Estimated by a model fitted to DFT

| Formula | Case | Method | Equilibrium binding energy at the valence band's top [eV] |
|---|---|---|---|
| zircon-type HfSiO4 | Sr_Si-W_Si complex | ML-HSE06 | -1.17 |